# Machine-learning estimates for real and hypothetical materials

## Ba2Sr6Ca4Be3O15 (Pmc21, orthorhombic)
ML-r²SCAN+U and HSE06 results
εs: 15.5

## CsKMgHgSb2 (I212121, orthorhombic)
ML-HSE06 results
predicted E_gap: 0.95 eV

## SmPt3C2 (0001) surface (P6/mmm, hexagonal)
ML-r2SCAN results
E_surf: 1.34 J/m^2

## NdGeO3 (C2), (110) surface, from the bulk band edges
ML-HSE06 results
remark: 4f levels left out
ionisation energy: 5.88 eV

## monolayer HfS2 on Cu(100)
ML-r²SCAN+rVV10 results
ideal work of separation (unrelaxed): 1.08 J/m^2

## Ta3Pt electrode on a-HfO2, with 4.5 interfacial O atoms per nm²
ML-r2SCAN results
remark: a learned potential made the glass
work of separation W_sep without relaxation: 3.56 J/m^2

## Rb2AgVCl6 (C2/m, monoclinic)
ML-HSE06 results
predicted E_gap: 2.71 eV

## Rh6IrZn (C2/m, monoclinic)
ML-r2SCAN results
bulk elastic modulus: 270 GPa

## hexagonal ZnO(0001)A/rocksaline MgMoN2(0001) interface
ML-r²SCAN+rVV10 results
remark: this method failed a lab check
W_sep: 3.46 J/m^2

## In0.75Ga0.25As0.6875P0.3125/AlSb on GaSb(001)
ML-HSE06+SOC results
remark: this method failed a lab check
CBM of AlSb relative to In0.75Ga0.25As0.6875P0.3125: 1.26 eV

## Y5Ge3/GaAs(110) Schottky junction
ML-r²SCAN with HSE06 band edges results
remark: this method failed a lab check
n-type Schottky barrier: 0.44 eV

## amorphous Ag10Sb8Te82
ML-r²SCAN+rVV10 results
remark: a learned potential made the glass
formation energy: 0.09 eV atom⁻¹